Source of all values: a machine-learned model estimating the named method's output, not calculations or measurements. Some random noise has been added.

Density functional theory with surrogate HSE06 puts the interstitial trapping energy for the AsV cluster in Ge after capturing the Ti interstitial (remark: all defects neutral) at 3.02 eV.
The binding energy of the complex for neutral pair from neutral constituents (> 0 is attractive) for hydrogen replacing germanium adjacent to magnesium replacing silicon (HGe–MgSi) in zinc-blende SiGe (ordered alloy), according to surrogate HSE06, is about 2.35 eV.
Applied to vanadium at an interstitial site bound to a vacancy decorated with one In on adjacent substitutional sites in Si (remark: all defects neutral), surrogate HSE06 gives the incremental interstitial binding energy as 2.4 eV.
Our surrogate HSE06 estimate of the total binding energy for a dopant-vacancy complex of composition Al2Bi2V in diamond cubic Si (Fd-3m) (remark: all defects neutral) is 5.7 eV.
Applied to the Al interstitial bound to a vacancy decorated with three Se on adjacent substitutional sites in diamond cubic Si (Fd-3m) (remark: all defects neutral), surrogate HSE06 gives the interstitial-to-cluster binding energy as about 2.24 eV.
If you need the binding energy (positive if they attract) (between neutral defects) for In_Si–N_i in Si-I, surrogate HSE06 gives 0.9 eV.
Going by surrogate HSE06, the binding energy (positive if they attract) (between neutral defects) for Pt on Si's site next to interstitial Pt in diamond cubic Si (Fd-3m) should be 1.4 eV.
For the association energy (neutral pair from neutral constituents, energy cost of separating the pair) for the (Be<sub>Si</sub>–Pd<sub>i</sub>) defect complex in diamond cubic silicon (Fd-3m, #227), the surrogate HSE06 value is 2.0 eV.
The total vacancy-dopant binding energy obtained with surrogate HSE06 for the dopant-decorated vacancy SnP2V in diamond-cubic Ge (Fd-3m) (remark: all defects neutral) is about 3.52 eV.
Applied to the dopant-decorated vacancy P3V in Ge after capturing Cu at an interstitial site, surrogate HSE06 gives the trapping energy (energy released when the neutral cluster binds one more neutral interstitial) as 3.6 eV.
